{"compound": "amorphous B0.39Si0.35Ge0.17Mg0.09Ox", "method": "ML-r2SCAN+rVV10", "remark": "a learned potential made the glass", "Young's modulus [GPa]": 46.1}